Surrogate-model predictions

At the surrogate r²SCAN+rVV10 level, R32 Ni3Se2(01-12) on R-3m B6As(10-11) (remark: this method failed a lab check: work of separation) shows a work of separation per unit area of 1.4 J/m².
According to surrogate r²SCAN+rVV10, Au (110) on NbRu (110) has a work of separation per unit area of 3.5 J/m².
According to surrogate r²SCAN+rVV10, TaNi3 (010) on Mg (0001) has a work of separation per unit area of 3.3 J/m².
According to surrogate r²SCAN+rVV10, tetragonal MoO2 (100) on Nb3B4 (001) has a work of separation per unit area of 3 J/m².